Surrogate-model predictions

crystal & space group & case & functional & migration barrier [eV] \\
\hline
SiC & F-43m & Cl migration by the vacancy mechanism, 3C, on Si's site, paired with a vacancy of Si, charge +1 & ML-predicted DFT-r2SCAN & 5.42 \\
TiO2 & I41/amd & Sn migration by the interstitial mechanism, anatase, charge +2 & estimated DFT-r2SCAN & 1.19 \\
NiSi & Pnma & Cd migration by the vacancy mechanism, orthorhombic, on Ni's site, paired with a vacancy of Ni & ML-estimated DFT-r2SCAN & 2.53 \\
diamond-cubic Ge & - & P–vacancy pair moving on the Ge sublattice, charge state +1 & surrogate DFT-r2SCAN & 1.41 \\
ZrSiO4 & I41/amd & N migration by the interstitial mechanism, zircon-type, charge -1 & ML-estimated DFT-r2SCAN & 1.27 \\
bixbyite Y$_{2}$O$_{3}$ & - & P–vacancy pair moving on the O sublattice, charge state +1 & ML-DFT-r2SCAN & 2.01 \\
α-quartz SiO$_{2}$ & - & Sb diffusing interstitially, charge state +1 & surrogate DFT-r2SCAN & 0.6 \\
zinc-blende InP & - & W–vacancy pair moving on the In sublattice, charge state 0 & ML-DFT-HSE06 & 2.26 \\
zinc-blende GaSb & - & Pt diffusing interstitially, charge state 0 & surrogate DFT-HSE06 & 0.56 \\
zinc-blende BN & - & Ca diffusing interstitially, charge state +2 & ML-estimated DFT-r2SCAN & 2.01 \\
BAs & F-43m & Mn migration by the interstitial mechanism, zinc-blende, charge +1 & estimated DFT-r2SCAN & 1.87 \\
ZnTe & F-43m & C migration by the interstitial mechanism, zinc-blende, charge -2 & ML-DFT-r2SCAN & 0.81 \\